ML estimates for known or invented materials (not simulated directly).

We ran ML-DFT (r2SCAN) on Ba2CuIn (space group Amm2) and found that its Im ε_inter at ħω = 2 eV is 11.2.
We ran ML-DFT (r2SCAN) on hexagonal GaPtTi (space group No. 194) and found that its Im ε_inter at ħω = 2 eV is 20.9.